Estimates, from a fitted model

For each compound: ML-estimated lattice constant [nm]; ML-estimated thermal conductivity κ [W m⁻¹ K⁻¹]; ML-estimated highest phonon frequency [meV]
cubic In0.704Pd0.794Pt0.4618Ag0.0402 (#221) = 0.410 34 24.8
tetragonal NdZn2Ge2 (#139) = 0.425 17 29.7
tetragonal CoMg(SeCN)4 (#82) = 1.07 2.1 250
Co4As (Pm-3m) = 0.481 10 37.1
RbMgSb (P63/mmc) = 0.480 3.0 32.8
tetragonal Yb2Ga10Co3 (#127) = 0.78 20 34.6
hexagonal LuCu15 (#187) = 0.68 100 34.2
cubic Ca4MgRu (#216) = 1.12 7.2 28.8
hexagonal Rb6HgS4 (#186) = 1.04 0.78 29.4
rhombohedral Bi1.7Sb0.3Te3 (#166) = 0.436 1.2 17.7
Ti2NiSb2Ir (R3m) = 0.606 5.7 33.0
tetragonal Fe3Ge0.3P0.7 (#82) = 0.81 6.1 50.1
tetragonal CePd3P (#129) = 0.525 4.0 37.9
LaAsIr (I41md) = 0.425 4.5 29.6
hexagonal WSi0.02B1.98 (#194) = 0.300 50 112
cubic Ni0.97Cr0.03Sb0.88As0.11Bi0.01S (#198) = 0.68 6.9 43.7
tetragonal DyAs2Pd2 (#139) = 0.414 19 32.3
cubic BaSiNi (#198) = 0.64 5.0 48.5
rhombohedral KCrF6 (#148) = 0.67 1.5 85.9
tetragonal Si2Ni2Ag (#139) = 0.388 42 52.6
hexagonal Sr4YGe2Os6 (#191) = 0.79 2.2 39.0
hexagonal BaGa9Fe2 (#191) = 0.75 6.2 35.0
tetragonal GdNiS0.17Se0.83O (#129) = 0.392 3.0 64.4
hexagonal CuGa2HO4 (#187) = 0.344 4.2 206